Crystal & Functional & Remark & Result \\
\hline
amorphous Si3As & ML-r2SCAN+D3 & a learned potential made the glass & predicted band gap Eg excluding band-tail states 1.7 eV \\
amorphous Mg-Al-La-Si-O (cation ratio Mg:Al:La:Si = 50:29:12:9) & ML-hybrid DFT (HSE06) & a learned potential made the glass & predicted band gap Eg including band-tail states 5.0 eV \\
amorphous Si-Y-Ti-O (cation ratio Si:Y:Ti = 54:37:9) & ML-hybrid DFT (HSE06) & a learned potential made the glass & predicted band gap Eg including band-tail states 4.8 eV \\
amorphous SbS3 & ML-r2SCAN+D3 & a learned potential made the glass & predicted band gap Eg excluding band-tail states 1.4 eV \\
amorphous Si-Al-Mg-O (cation ratio Si:Al:Mg = 48:33:19) & ML-hybrid DFT (HSE06) & a learned potential made the glass & predicted band gap Eg including band-tail states 5.5 eV \\
amorphous Si-Mg-Y-O (cation ratio Si:Mg:Y = 52:45:3) & ML-DFT (r2SCAN) & a learned potential made the glass & predicted band gap Eg including band-tail states 4.3 eV \\
amorphous Si20.8Sc12.7Ta3.7O48.3N14.4 & ML-DFT (r2SCAN) & a learned potential made the glass & predicted band gap Eg including band-tail states 3.2 eV \\
amorphous Al59Si29Ti12 oxide & ML-DFT (r2SCAN) & a learned potential made the glass & predicted band gap Eg including band-tail states 3.1 eV \\
amorphous (Si0.68Ti0.32)O2 & ML-hybrid DFT (HSE06) & a learned potential made the glass & predicted band gap Eg including band-tail states 4.8 eV \\
amorphous Si-Ta-Sc-O (cation ratio Si:Ta:Sc = 67:30:3) & ML-hybrid DFT (HSE06) & a learned potential made the glass & predicted band gap Eg including band-tail states 5.2 eV \\
amorphous germanium-tellurium (41 at.% Ge and 59 at.% Te) & ML-r2SCAN+D3 & a learned potential made the glass & predicted band gap Eg excluding band-tail states 0.9 eV \\
amorphous Sb32Ge9Al18Te41 & ML-hybrid DFT (HSE06) & a learned potential made the glass & predicted band gap Eg excluding band-tail states 1.5 eV \\
amorphous As7Si8Se85 & ML-r2SCAN+D3 & a learned potential made the glass & predicted band gap Eg excluding band-tail states 1.7 eV \\
Si$_{0.76}$Sr$_{0.13}$Mg$_{0.11}$O$_{1.41}$N$_{0.23}$ glass & ML-hybrid DFT (HSE06) & a learned potential made the glass & predicted band gap Eg including band-tail states 4.7 eV \\
amorphous germanium-silicon-selenium (33 at.% Ge, 30 at.% Si and 37 at.% Se) & ML-r2SCAN+D3 & a learned potential made the glass & predicted band gap Eg excluding band-tail states 1.5 eV \\
amorphous Ge-Ta-O (cation ratio Ge:Ta = 63:37) & ML-DFT (r2SCAN) & a learned potential made the glass & predicted band gap Eg including band-tail states 3.9 eV \\